Values estimated by a neural network for known or invented materials (not first-principles results)

ML-DFT-r2SCAN run on Hf₅Fe₄Ir (P4/mmm) finished: ρ·λ = 19 ×10⁻¹⁶ Ω m²
ML-DFT-r2SCAN run on CoPt4CuGa2 (P4/mmm) finished: ρ·λ = 14 ×10⁻¹⁶ Ω m²
ML-DFT-r2SCAN run on AuMnVS4 (Imma) finished: ρ·λ = 47 ×10⁻¹⁶ Ω m²
ML-DFT-r2SCAN run on Y₈As₇Ir₄₂S₂₁ (P3m1) finished: ρ·λ = 51 ×10⁻¹⁶ Ω m²
ML-DFT-r2SCAN run on Sr₈Ta₂₄Nb₉In₂Ir (P6̄m2) finished: ρ·λ = 22 ×10⁻¹⁶ Ω m²
ML-DFT-r2SCAN run on PdB₄ (Cm) finished: ρ·λ = 28 ×10⁻¹⁶ Ω m²
ML-DFT-r2SCAN run on Zr₂Pt₃Cu₅ (Cmc2₁) finished: ρ·λ = 21 ×10⁻¹⁶ Ω m²
ML-DFT-r2SCAN run on Y₂Rh₄CuP₃ (P4̄m2) finished: ρ·λ = 20 ×10⁻¹⁶ Ω m²
ML-DFT-r2SCAN run on Pt₃P (P4₂/n) finished: ρ·λ = 23 ×10⁻¹⁶ Ω m²
ML-r²SCAN+rVV10 run on NbPdTe₅ (Cmcm) finished: ρ·λ = 34 ×10⁻¹⁶ Ω m²
ML-DFT-r2SCAN run on Ca₂CoNi₃P₄ (P4/mmm) finished: ρ·λ = 17 ×10⁻¹⁶ Ω m²
ML-DFT-r2SCAN run on SrCa₆YMg₁₈Al₁₂ (R3m) finished: ρ·λ = 30 ×10⁻¹⁶ Ω m²